Output of a DFT surrogate for materials that may not exist.

crystal & functional & remark & work of separation [J/m²] \\
\hline
NbC(100) deposited on TiAl$_{3}$(112) & ML-r2SCAN+rVV10 & this method failed a lab check & 2.38 \\
Nb$_{3}$Al$_{2}$C(100) deposited on PbTe(100) & ML-r2SCAN+rVV10 & this method failed a lab check & 1.81 \\